Machine-learning estimates, not calculations

Within estimated r2SCAN+rVV10, SiO2 (110) (I-42d) covered by Cu (110) (Fm-3m) (remark: this method failed a lab check: work of separation) is found to have an ideal work of separation (W_sep) of 1.5 J/m2.

Within estimated r2SCAN+rVV10, RuSi (110) (P213) covered by Fe4N (110) (Pm-3m) (remark: this method failed a lab check: work of separation) is found to have an ideal work of separation (W_sep) of 4.2 J/m2.

LaMg3 (100) (Fm-3m) covered by Cr3C (011) (Pnma) was studied in estimated r2SCAN+rVV10, where its ideal work of separation (W_sep) equals 3.1 J/m2.

Pbcn Mo2C(101) on P63/mmc Mo2GaC(0001) was studied in estimated r2SCAN+rVV10, where its ideal work of separation (W_sep) equals 4.9 J/m2.

Within estimated r2SCAN+rVV10, Fm-3m HfO2(111) on I4/m CsAgO(110) is found to have an ideal work of separation (W_sep) of 0.4 J/m2.

PdCoO2 (01-15) (R-3m) covered by Cu2GeTe3 (010) (Imm2) was studied in estimated r2SCAN+rVV10, where its ideal work of separation (W_sep) equals 1.4 J/m2.

ZnTe (110) (F-43m) covered by Nb3Ge (110) (Pm-3n) was studied in estimated r2SCAN+rVV10 (remark: this method failed a lab check: work of separation), where its ideal work of separation (W_sep) equals 2.2 J/m2.

Hf2S (0001) (P63/mmc) covered by CoSi (110) (P213) was studied in estimated r2SCAN+rVV10, where its ideal work of separation (W_sep) equals 4.1 J/m2.

TbVO4 (110) (I41/amd) covered by ZrB12 (111) (Fm-3m) was studied in estimated r2SCAN+rVV10 (remark: this method failed a lab check: work of separation), where its ideal work of separation (W_sep) equals 1.5 J/m2.

SrSn2As2 (0001) (R-3m) covered by NbTe2 (10-1) (C2/m) was studied in estimated r2SCAN+rVV10, where its ideal work of separation (W_sep) equals 0.3 J/m2.

TiSi (001) (Pnma) covered by Co2B (101) (I4/mcm) was studied in estimated r2SCAN+rVV10, where its ideal work of separation (W_sep) equals 3.5 J/m2.

Mg3NF3 (100) (Pm-3m) covered by Li2Se (111) (Fm-3m) was studied in estimated r2SCAN+rVV10, where its ideal work of separation (W_sep) equals 0.5 J/m2.